These calculated values have been blurred a little, so none is exact.

Q: What is the approximate r2SCAN meta-GGA Q (diffusion) for migration of the Nb_Ir–V_Ir pair in fcc iridium? A: 4.63 eV.
The predicted Q (diffusion) for migration of the Ge_Mo–V_Mo pair in bcc molybdenum, using approximate r2SCAN meta-GGA, is 4.49 eV.
Checked the approximate r2SCAN meta-GGA Q (diffusion) for migration of the Mo_Ru–V_Ru pair in hcp ruthenium and got about 5.31 eV.
Q: What is the approximate r2SCAN meta-GGA Q (diffusion) for migration of the Sn_W–V_W pair in bcc tungsten? A: 5.3 eV.
The approximate r2SCAN meta-GGA value of the Q (diffusion) for migration of the In_Nb–V_Nb pair in bcc niobium is 3.3 eV.
In the approximate r2SCAN meta-GGA description of migration of the Pt_W–V_W pair in bcc tungsten, the Q (diffusion) is 4.77 eV.
Question: For migration of the Si_Au–V_Au pair in fcc gold, what is the Q (diffusion) in approximate r2SCAN meta-GGA? Answer: about 0.44 eV.
Method: approximate r2SCAN meta-GGA; property: Q (diffusion); structure: migration of the Mn_Ni–V_Ni pair in fcc nickel; value: about 2.53 eV.
The approximate r2SCAN meta-GGA result for the Q (diffusion) of migration of the Pd_Au–V_Au pair in fcc gold is 1.0 eV.
System: migration of the Re_Mo–V_Mo pair in bcc molybdenum; functional: approximate r2SCAN meta-GGA; Q (diffusion): about 4.73 eV.
